Machine-learning estimates (not first-principles results)

## Zn2ScAlS5 (R3m), at 300 K
ML-r2SCAN+rVV10 results
kL (no isotope scattering): 10 W/mK

## InMn₂MoO₆ (P3), T/K = 300
ML-r2SCAN+U results
kL (no isotope scattering): 4 W/mK

## Ca₂Mn(BO₃)₂ (C2/m), T/K = 300
ML-r2SCAN+U results
kL (no isotope scattering): 2.9 W/mK

## NiIn₂Cl₈ (C2/c), T/K = 300
ML-r2SCAN+U+rVV10 results
kL (no isotope scattering): 0.8 W/mK

## Sc₂SeO₆ (P321), T/K = 300
ML-DFT-r2SCAN results
kL (no isotope scattering): 6 W/mK

## CdBe₄S₅ (I-4), temperature: 300
ML-r2SCAN+rVV10 results
lattice contribution to the thermal conductivity at room temperature (directional average, single isotope per element, r2SCAN + BTE): 16 W/mK

## Rb₂Mn₃Se₄ (Cmcm), T/K = 300
ML-r2SCAN+rVV10 results
kL (no isotope scattering): 1.1 W/mK

## Pr₂ScGaO₆ (P2₁/c), T/K = 300
ML-DFT-r2SCAN results
kL (no isotope scattering): 5 W/mK

## CdZnSnSe₄ (Ama2)
ML-DFT-r2SCAN results
lattice contribution to the thermal conductivity at room temperature (directional average, single isotope per element, r2SCAN + BTE): 3 W/mK

## TlScSeO (R3m), at 300 K
ML-DFT-r2SCAN results
kL (no isotope scattering): 2.0 W/mK

## WS₄ (P2₁)
ML-r2SCAN+rVV10 results
lattice contribution to the thermal conductivity at room temperature (directional average, single isotope per element, r2SCAN + BTE): 7 W/mK

## BaMgVF₆ (Pmn2₁), T/K = 300
ML-r2SCAN+U results
kL (no isotope scattering): 1.7 W/mK

## ordered Ga₀.₂₅Al₀.₇₅N (P3m1), T/K = 300
ML-DFT-r2SCAN results
kL (no isotope scattering): 169 W/mK

## CuPb2Cl9 (Immm), at 300 K
ML-DFT-r2SCAN results
kL (no isotope scattering): 0.6 W/mK

## Ba3YPtTaO9 (C2/m), at 300 K
ML-DFT-r2SCAN results
kL (no isotope scattering): 2.6 W/mK

## Ca₃Al₃Ge₂SbO₁₄ (P321), T/K = 300
ML-DFT-r2SCAN results
kL (no isotope scattering): 1.5 W/mK

## ZnGeUO6 (P321)
ML-DFT-r2SCAN results
lattice contribution to the thermal conductivity at room temperature (directional average, single isotope per element, r2SCAN + BTE): 3 W/mK

## In₆SeSO₆ (R-3), T/K = 300
ML-DFT-r2SCAN results
kL (no isotope scattering): 4 W/mK

## WReON₃H₂ (Pm), T/K = 300
ML-DFT-r2SCAN results
kL (no isotope scattering): 43 W/mK

## TlCuHfS3 (P21/m), at 300 K
ML-r2SCAN+rVV10 results
kL (no isotope scattering): 1.2 W/mK

## Sr₂Zr₃O₈ (C2/m), T/K = 300
ML-DFT-r2SCAN results
kL (no isotope scattering): 6 W/mK

## Al2Te3 (P61)
ML-r2SCAN+rVV10 results
lattice contribution to the thermal conductivity at room temperature (directional average, single isotope per element, r2SCAN + BTE): 2.9 W/mK

## YCuBi₂S₅ (P2₁/m), T/K = 300
ML-r2SCAN+rVV10 results
kL (no isotope scattering): 1.5 W/mK

## ScCr2O6 (P-1), at 300 K
ML-r2SCAN+U results
kL (no isotope scattering): 7 W/mK